These calculated values have been blurred a little, so none is exact

formula; symmetry; system; theory; remark; result
monoclinic ordered Hf0.5Zr0.5O2; Pc, monoclinic; Mg-Sc pair (Mg_Hf–Sc_Hf), long-range-ordered alloy; approximate HSE06; -; transition level (-/3-) above Ev 1.68 eV
hexagonal GaN; -; Al-Li pair (Al_Ga–Li_Ga); approximate HSE06; -; double acceptor level (-/2-) above Ev 1.2 eV
monoclinic HfO2; P21/c; Nb on Hf's site next to a vacancy of O; approximate HSE06; -; double donor level (2+/+) above Ev 3.38 eV
Si2N2O; Cmc21; O on N's site next to a vacancy of Si; approximate HSE06; "O_N–v_Si(-3) may not be converged; O_N–v_Si can rearrange into a lower defect"; triple acceptor level (2-/3-) above Ev 2.98 eV
2H-WS2; -; Cl-O pair (Cl_S–O_S); approximate HSE06; at or just beyond a band edge in HSE06; acceptor level (0/-) above Ev 1.45 eV
MgO; Fm-3m; Na on Mg's site next to a vacancy of O; approximate HSE06; -; acceptor level (0/-) above Ev 4.44 eV
BN; F-43m; C on B's site next to O on N's site; approximate HSE06; -; donor level (+/0) above Ev 3.92 eV
zincblende InP; -; Cd-Cd pair (Cd_In–Cd_In); approximate HSE06; -; double acceptor level (-/2-) above Ev 0.99 eV
2H-AlN; -; Be-Ge pair (Be_Al–Ge_Al); approximate HSE06; -; transition level (0/2-) above Ev 5.6 eV